Estimates, from a fitted model

Columns: ML-estimated hardness [GPa]; ML-estimated volume per atom [Å³]; ML-estimated highest phonon frequency [cm⁻¹]; ML-estimated incompressibility [gigapascals]; ML-estimated shear modulus [gigapascals]
Ti$_{0.2}$Ta$_{0.8}$C = 27, 10.82, 685, 330, 220
MoNiC2 = 15, 9.50, 830, 270, 140
Fe$_{2}$SrNa$_{3}$SbP$_{2}$ = 3.4, 22.2, 363, 40, 24
ErGeLi = 4.4, 19.61, 321, 68, 53
Si$_{0.25}$Ge$_{0.75}$B$_{2}$Os$_{5}$ = 15, 12.03, 610, 350, 130
Al$_{43}$Cr$_{4}$Sr$_{6}$ = 4.3, 18.61, 370, 78, 42
OsSr = 2.8, 29.0, 247, 51, 22
CoCrN = 12, 9.48, 611, 240, 120
Ti$_{0.922}$Ge$_{0.104}$Ir$_{0.2435}$Ni$_{0.7305}$ = 9, 13.93, 337, 180, 66
Sn$_{3}$AlMn$_{4}$ = 3.7, 17.25, 307, 78, 47
Fe2 Si2 Tm1 = 6.9, 14.91, 429, 140, 73
Fm-3m HfNbVTiZrC5 = 29, 11.33, 727, 240, 180
Zr0.7Y0.3O1.926 = 10, 12.22, 762, 160, 90
In$_{2}$BaGeSe$_{6}$ = 3.1, 28.4, 285, 34, 17
Fd$\bar{3}$m FeTi$_{2}$ = 5.7, 14.87, 311, 140, 46
Ni3S5 = 5.8, 15.23, 440, 90, 53
Ti$_{0.8}$Mo$_{0.2}$ = 3.7, 16.91, 276, 120, 36
Bi$_{2}$AlNa$_{3}$ = 1.4, 29.6, 301, 26, 12
Ti$_{2.3}$Ni$_{2}$Sn$_{0.7}$ = 11, 14.77, 318, 160, 65
Ir$_{2}$C = 12, 11.92, 612, 320, 130
Pd0.96Pt0.02Bi1.02Li0.0213Ag0.0087Se0.94S0.02 = 2.8, 22.3, 224, 80, 27
P4$_{2}$/mnm Al$_{1.27}$Ni$_{2}$Si$_{1.73}$ = 9, 12.74, 408, 160, 71
CrTbSb$_{3}$ = 3.0, 23.7, 224, 80, 33
Tb$_{0.94}$Y$_{0.06}$RhIn$_{5}$ = 2.2, 22.6, 199, 79, 42